{"formula": "Nb2MnNi3", "sg": "P63/mmc, hexagonal", "xc": "ML-r2SCAN", "abs. cross section per particle volume (small sphere in water, 400–700 nm) [μm²/μm³]": 11.0}